Within an ML model of a learned potential, a-Al₂₄.₆Ta₁₁O₆₄.₄ is found to have a mass density of 4.8 g cm⁻³. Within an ML model of a learned potential, a-GeSiAsS (atomic ratio Ge:Si:As:S = 11:21:21:47) is found to have a mass density of 2.5 g cm⁻³. a-GaGeS (atomic ratio Ga:Ge:S = 16:30:54) was studied in an ML model of a learned potential, where its mass density equals 3.5 g cm⁻³. Within an ML model of a learned potential, a-Si–Ta–Mg–O–N (34.5 at.% Si, 1.9 at.% Ta, 1.1 at.% Mg, 38.1 at.% O and 24.4 at.% N) is found to have a mass density of 3.0 g cm⁻³. a-GaGeSiSe (atomic ratio Ga:Ge:Si:Se = 8:38:13:41) was studied in an ML model of a learned potential, where its mass density equals 4.4 g cm⁻³. a-GaAsTeS (atomic ratio Ga:As:Te:S = 15:14:14:57) was studied in an ML model of a learned potential, where its mass density equals 3.5 g cm⁻³. Within an ML model of a learned potential, amorphous Se89Ta6Al5 oxide is found to have a mass density of 3.9 g cm⁻³. a-Si–Y–Sc–O–N (23 at.% Si, 13.4 at.% Y, 1.9 at.% Sc, 46.8 at.% O and 14.8 at.% N) was studied in an ML model of a learned potential, where its mass density equals 3.7 g cm⁻³. a-GeSbS (atomic ratio Ge:Sb:S = 16:6:78) was studied in an ML model of a learned potential, where its mass density equals 2.5 g cm⁻³. Within an ML model of a learned potential, a-Si–Ta–Y–O–N (20 at.% Si, 9.9 at.% Ta, 3 at.% Y, 63.1 at.% O and 4 at.% N) is found to have a mass density of 4.1 g cm⁻³. Within an ML model of a learned potential, a-Si₂₁.₆Ta₇.₅Sc₃.₆O₆₇.₃ is found to have a mass density of 3.5 g cm⁻³. a-SbTe (atomic ratio Sb:Te = 29:71) was studied in an ML model of a learned potential, where its mass density equals 6.1 g cm⁻³. amorphous Si52Mg48 oxide was studied in an ML model of a learned potential, where its mass density equals 2.6 g cm⁻³. a-Ta₁₉.₁Si₁₀Y₁.₂O₆₉.₇ was studied in an ML model of a learned potential, where its mass density equals 5.2 g cm⁻³. Within an ML model of a learned potential, a-Y₂₁.₈Si₁₅.₂O₆₃ is found to have a mass density of 4.2 g cm⁻³. amorphous Ge34Si13S53 was studied in an ML model of a learned potential, where its mass density equals 2.8 g cm⁻³. Within an ML model of a learned potential, a-AsSbS (atomic ratio As:Sb:S = 19:23:58) is found to have a mass density of 3.6 g cm⁻³. Within an ML model of a learned potential, a-Si₂₁.₃Mg₇Y₆.₂Ti₂.₂O₆₃.₃ is found to have a mass density of 3.0 g cm⁻³. amorphous Sr34Y35Si31 oxide was studied in an ML model of a learned potential, where its mass density equals 4.2 g cm⁻³. amorphous Mg42Sb31Al17Sc10 oxynitride with 36% N was studied in an ML model of a learned potential, where its mass density equals 4.1 g cm⁻³. Within an ML model of a learned potential, a-SiAsSe (atomic ratio Si:As:Se = 20:21:59) is found to have a mass density of 3.5 g cm⁻³. amorphous Si54Mg46 oxide was studied in an ML model of a learned potential, where its mass density equals 2.6 g cm⁻³. Within an ML model of a learned potential, amorphous Al54As46 oxynitride with 27% N is found to have a mass density of 3.6 g cm⁻³. a-SiAsS (atomic ratio Si:As:S = 15:37:48) was studied in an ML model of a learned potential, where its mass density equals 2.7 g cm⁻³.